# Properties predicted by machine learning for real and hypothetical materials

At the ML-DFT (r2SCAN) level, Ba3Pt4Zn4 in Immm (remark: without LO-TO splitting) shows a top zone-centre optical mode of 187 1/cm.
At the ML-r2SCAN+rVV10 level, K7Li4Al4AgCl24 in Fm-3m (remark: without LO-TO splitting) shows a top zone-centre optical mode of 442 1/cm.
According to ML-DFT (r2SCAN), BaRaRu2O10 in Pmna (remark: without LO-TO splitting) has a top zone-centre optical mode of 909 1/cm.
According to ML-r2SCAN+rVV10, MgSnSbP in I2_12_12_1 (remark: without LO-TO splitting) has a top zone-centre optical mode of 336 1/cm.